Crystal	Functional	Remark	Estimated Tauc optical gap [eV]
amorphous Al55Ta32Hf13 oxide	ML-r²SCAN with HSE06's shift	a learned potential made the glass; this method failed a lab check	4.97